{"compound": "HfTaC2", "space_group": "R-3m", "system": "(0001) surface", "method": "ML-DFT-r2SCAN", "WF [eV]": 3.4}
{"compound": "orthorhombic AuScO", "space_group": "Pbam", "system": "(110) surface", "method": "ML-DFT-r2SCAN", "WF [eV]": 4.0}